{"compound": "Fe2Ni2Rh", "space_group": "C2/m", "method": "ML-r2SCAN meta-GGA", "−Re(ε)/Im(ε) at a wavelength of 633 nm": 0.17}
{"compound": "TaAgCu", "space_group": "P4/nmm", "method": "ML-r2SCAN meta-GGA", "−Re(ε)/Im(ε) at a wavelength of 633 nm": 0.37}
{"compound": "Sr7Sn2Bi3", "space_group": "P2/m", "method": "ML-r2SCAN+rVV10", "−Re(ε)/Im(ε) at a wavelength of 633 nm": 0.00}
{"compound": "Pd4Mg4Cd", "space_group": "C2/m", "method": "ML-r2SCAN meta-GGA", "−Re(ε)/Im(ε) at a wavelength of 633 nm": 1.79}